Formula	Symmetry	Case	Method	Ionisation energy [eV]
Zn₃Hf₂Se₇	I4/mmm	(001) surface	ML-r2SCAN	5.63